About these data: all values are estimated by a machine-learned model of the named method and are neither calculated nor measured. Some random noise has been added.

According to ML-estimated r2SCAN, the interface segregation energy (lowest-energy interface site minus semiconductor bulk site) for Sb substituting for Si at the buried interface of Yb (fcc)-covered Si(110) (remark: an idealized interface) equals about -1.7 eV.
Question: For the Ta_i defect in the interfacial region of amorphous Al2Ti2O7/Si(001) (remark: an idealized interface; a learned potential made the glass), what is the segregation energy (minimum dopant energy over interface sites minus its energy within the semiconductor) in ML-estimated r2SCAN? Answer: -0.2 eV.
The ML-estimated HSE06 functional places the pair dissociation energy (energy needed to split the neutral pair into isolated neutral defects) for the 1NN complex of the V_Al defect with the Ga_Al substitutional defect in rhombohedral LaAlO3 at about 0.00 eV.
For a defect pair in InP with a single Sb atom replacing In next to vanadium on the In sublattice, the ML-estimated HSE06 neutral complex binding energy is about 0.9 eV.
For interstitial B at the interface of V3Sn on Si(110) (remark: an idealized interface), the segregation energy per atom (most stable interface position minus a position inside the semiconductor) at the ML-estimated r2SCAN level of theory is -3.6 eV.
Applied to a substitutional S atom in the interfacial region of Hf5Ge3 (Mn5Si3 type)/Si(111) (remark: an idealized interface), ML-estimated r2SCAN gives the interfacial segregation energy as -2.9 eV.
Using ML-estimated r2SCAN, we find that the work of separation for Sn(100) on C-ended tungsten carbide-type WC(0001) with O at 9.1 atoms per nm² where the two meet (remark: not checked against measurements) is about 1.4 J/m².
For the 1NN complex of the Hf-on-Te substitution with a single H adatom in monolayer MoTe2, the ML-estimated HSE06 pairing energy (isolated neutral defects minus neutral pair, positive if bound) is about 1.6 eV.
For Pd(001) deposited over Cl impurities at 8.0e14 cm⁻² on IrO2(110) (rutile structure) (remark: this method has passed no lab check, and failed one on pairs that react), the relaxed separation energy per unit area at the ML-estimated r2SCAN+rVV10 level of theory is 0.9 J/m².
